Rough figures, taken from calculations and perturbed at random

crystal	system	theory	remark	binding energy of the complex (positive = bound) for $\mathrm{Sr_{Hf}}$ (q = +1) + $\mathrm{Zr_{Hf}}$ (q = 0) → ($\mathrm{Sr_{Hf}}$-$\mathrm{Zr_{Hf}}$) (q = +1) [eV]
baddeleyite-type hafnium dioxide	complex formed by a Sr-for-Hf substitution and a Zr-for-Hf substitution	approximate DFT-HSE06	the host may rearrange around Sr_Hf–Zr_Hf(+1); the host may rearrange around Sr_Hf(+1)	0.08